{"formula": "HfN2Sc", "sg": "#166", "xc": "ML-r2SCAN", "daylight through a 10 nm film [%]": 87.4}
{"formula": "GaLa2Pt2", "sg": "#10", "xc": "ML-r2SCAN", "daylight through a 10 nm film [%]": 33.5}
{"formula": "Ca6Cu3In4Mo12Pd9Y", "sg": "#115", "xc": "ML-r2SCAN", "daylight through a 10 nm film [%]": 17.7}
{"formula": "Ti5NbP3", "sg": "C2/m", "xc": "ML-r2SCAN", "daylight through a 10 nm film [%]": 22.6}
{"formula": "IPb2Sb", "sg": "#166", "xc": "ML-r²SCAN+rVV10", "daylight through a 10 nm film [%]": 11.4}
{"formula": "ordered La2SiTe0.5Se0.5", "sg": "#131", "xc": "ML-r2SCAN", "daylight through a 10 nm film [%]": 46.1}
{"formula": "Ca2AuNi3P4", "sg": "P-4m2", "xc": "ML-r2SCAN", "daylight through a 10 nm film [%]": 45.4}
{"formula": "CCa2CuLa", "sg": "#1", "xc": "ML-r2SCAN", "daylight through a 10 nm film [%]": 45.6}
{"formula": "AgAl3Y2", "sg": "#99", "xc": "ML-r2SCAN", "daylight through a 10 nm film [%]": 26.7}
{"formula": "Fe8Ga16In6MgNb3", "sg": "#4", "xc": "ML-r2SCAN", "daylight through a 10 nm film [%]": 15.9}
{"formula": "CuPd2Si", "sg": "#225", "xc": "ML-r2SCAN", "daylight through a 10 nm film [%]": 52.6}
{"formula": "MgSeY2", "sg": "#166", "xc": "ML-r²SCAN+rVV10", "daylight through a 10 nm film [%]": 35.0}
{"formula": "Mg10Sb3Te3", "sg": "#189", "xc": "ML-r²SCAN+rVV10", "daylight through a 10 nm film [%]": 33.2}
{"formula": "CaCu3Sr", "sg": "#156", "xc": "ML-r²SCAN+rVV10", "daylight through a 10 nm film [%]": 54.1}
{"formula": "Ag2Mg5Zn5", "sg": "C2/m", "xc": "ML-r2SCAN", "daylight through a 10 nm film [%]": 15.8}
{"formula": "Al3Fe6Ni4Rh2", "sg": "P-1", "xc": "ML-r2SCAN", "daylight through a 10 nm film [%]": 20.9}
{"formula": "CuSn5V4", "sg": "#123", "xc": "ML-r2SCAN", "daylight through a 10 nm film [%]": 19.9}
{"formula": "tetragonal Pt2Si", "xc": "ML-r2SCAN", "daylight through a 10 nm film [%]": 27.8}
{"formula": "Ag6Cu8Mg9Mo4Rh", "sg": "#194", "xc": "ML-r2SCAN", "daylight through a 10 nm film [%]": 23.6}
{"formula": "Ag5In2Sn2", "sg": "#2", "xc": "ML-r2SCAN", "daylight through a 10 nm film [%]": 18.9}
{"formula": "Ge3N4SeY8", "sg": "#166", "xc": "ML-r²SCAN+rVV10", "daylight through a 10 nm film [%]": 44.2}
{"formula": "AlCu6Pt", "sg": "#123", "xc": "ML-r2SCAN", "daylight through a 10 nm film [%]": 32.3}
{"formula": "Ir3V2W2", "sg": "#12", "xc": "ML-r2SCAN", "daylight through a 10 nm film [%]": 11.7}
{"formula": "TaPdPtAu", "sg": "Pmmm", "xc": "ML-r2SCAN", "daylight through a 10 nm film [%]": 19.1}
{"formula": "CaCo2Si2", "sg": "#164", "xc": "ML-r2SCAN", "daylight through a 10 nm film [%]": 36.9}
{"formula": "Fe4P3Sc6Se3Te2", "sg": "#123", "xc": "ML-r2SCAN", "daylight through a 10 nm film [%]": 36.8}
{"formula": "LaMg2F2", "sg": "I4/mmm", "xc": "ML-r2SCAN", "daylight through a 10 nm film [%]": 46.3}
{"formula": "Ge6Sr7", "sg": "#62", "xc": "ML-r2SCAN", "daylight through a 10 nm film [%]": 31.0}
{"formula": "CEr2Ru2Zn2", "sg": "#12", "xc": "ML-r2SCAN", "daylight through a 10 nm film [%]": 23.4}
{"formula": "Hf5P6Sc", "sg": "#12", "xc": "ML-r2SCAN", "daylight through a 10 nm film [%]": 47.1}
{"formula": "Al12SbY3", "sg": "#123", "xc": "ML-r2SCAN", "daylight through a 10 nm film [%]": 12.5}
{"formula": "Ga2P3PtY3", "sg": "#189", "xc": "ML-r2SCAN", "daylight through a 10 nm film [%]": 31.1}